Estimates, from a fitted model

For each compound: ML-estimated refractive index n; ML-estimated volume per atom [Å³]
Cs₂Ca₂Mo₃O₁₂: 1.71 18.89
(NH₄)₂PtCl₄: 1.77 12.80
Na2Cd2Se3O12: 1.69 13.82
rhombohedral Na₀.₀₃Li₀.₇₂CoO₂ (R3̄m, No. 166): 2.46 8.84
La3Ga5O12: 1.94 13.28
monoclinic RbCr(SiO₃)₂ (C2/c, No. 15): 1.75 12.43
RbNaBr₂: 1.59 33.9
Tl₂Si₂Se₇: 2.77 27.7
Rb₂CsFeF₆: 1.45 18.97
La₂Ti₂O₅Se₂: 2.65 16.61
Ga₀.₀₃In₀.₉₇As: 3.48 27.7
Cr3P2H6O11: 1.77 9.83
Si(MoO₄)₂: 1.98 13.44
K2NiH4Cl4O2: 1.60 16.99
RbLi₂Sb: 2.73 28.5
Mg₀.₉₇Be₀.₀₃O: 1.74 9.23
SrH₄Pb₂(ClO₂)₂: 1.91 15.33
CaWSe₄: 3.02 26.5
RbHIF₇: 1.46 15.51
Br₂O₃ (dibromine trioxide): 1.98 17.89
Eu0.02Ca1.98NI: 2.30 23.0
cubic Li₂.₉As₀.₇Se₀.₁ (Fm3̄m, No. 225): 2.68 15.45
Sr5Tl2Ir3S3O21: 1.80 14.25
LiBrO₃: 1.71 13.27